Predictions of a model fitted to DFT for materials that may not exist (not first-principles results).

With ML-r2SCAN+rVV10, we obtain for the Co(0001)/TaN-terminated Ta2N(10−11) interface (remark: this method failed a lab check) a work of separation of 3.25 J/m². With ML-r2SCAN+rVV10, we obtain for the Cu(001)/LaInO3(010) interface (remark: this method failed a lab check) a work of separation of 2.13 J/m². With ML-r2SCAN+rVV10, we obtain for the Sb(0001)/CaTiO3(001) interface (remark: this method failed a lab check) a work of separation of 0.34 J/m². Calculations on K(110) on N-ended MoN(11−20) (δ-MoN structure) with ML-r2SCAN+rVV10 (remark: this method failed a lab check) yield a work of separation of 0.98 J/m². With ML-r2SCAN+rVV10, we obtain for the Os(0001)/baddeleyite-structured ZrO2(−111) interface (remark: this method failed a lab check) a work of separation of 1.54 J/m². Calculations on the In(101)/TaB(101) interface with ML-r2SCAN+rVV10 (remark: this method failed a lab check) yield a work of separation of 2.32 J/m². With ML-r2SCAN+rVV10, we obtain for the CuZn(110)/rutile-structured GeO2(100) interface (remark: this method failed a lab check) a work of separation of 0.67 J/m². Calculations on the Bi(0001)/Ta3N5(011) interface with ML-r2SCAN+rVV10 (remark: this method failed a lab check) yield a work of separation of 0.45 J/m². With ML-r2SCAN+rVV10, we obtain for CuPd(110) on Ta3N5(110) (pseudobrookite structure) (remark: this method failed a lab check) a work of separation of 1.83 J/m². With ML-r2SCAN+rVV10, we obtain for the Cu3Au(111)/bixbyite-structured In2O3(110) interface (remark: this method failed a lab check) a work of separation of 1.48 J/m². Calculations on the Pd(111)/PtSi(011) interface with ML-r2SCAN+rVV10 (remark: this method failed a lab check) yield a work of separation of 3.63 J/m². With ML-r2SCAN+rVV10, we obtain for the Co(0001)/Sb2O3(100) interface (remark: this method failed a lab check) a work of separation of 0.68 J/m².